Machine-learning estimates, not calculations

4H-carborundum (space group P6₃mc, No. 186), phosphorus-vacancy pair (PC–VC)
functional: estimated HSE
association energy for P_C[+] + V_C[2-] -> (P_C–V_C)[-] (positive if bound): 1.9 eV

wurtzite gallium mononitride, aluminum-yttrium pair (AlGa–YGa)
functional: ML-predicted HSE
association energy for neutral pair from neutral constituents (positive if bound): 0.03 eV

beta-Ga2O3 (space group C2/m), B on Ga's site next to F on O's site
functional: ML-predicted HSE
association energy for Fermi level at the host's own trapped hole's level (positive if bound): 0.15 eV

HfO2 (space group Pca21), Sc on Hf's site next to interstitial Ni
functional: ML-HSE
association energy for Sc_Hf[-] + Niᵢ[-] -> (Sc_Hf–Niᵢ)[2-] (positive if bound): 0.12 eV

baddeleyite (zirconium(IV) oxide), chlorine-hydrogen pair (Clᵢ–Hᵢ)
functional: ML-predicted HSE
association energy for Clᵢ[-] + Hᵢ[-] -> (Clᵢ–Hᵢ)[2-] (positive if bound): 0.11 eV

diamond cubic Si (space group Fd-3m), interstitial Ni next to interstitial O
functional: ML-predicted HSE
association energy for Fermi energy at the conduction band edge (positive if bound): 0.36 eV

alpha-quartz silicon(IV) oxide (space group P3₂21, No. 154), nitrogen-carbon pair (N_O–Cᵢ)
functional: estimated HSE
association energy for N_O[0] + Cᵢ[2+] -> (N_O–Cᵢ)[2+] (positive if bound): 2.68 eV

InGaZnO4 (space group P2/m), La on Ga's site next to interstitial H, an ordered alloy
functional: ML-estimated HSE
association energy for Fermi energy at the conduction band edge (positive if bound): 0.28 eV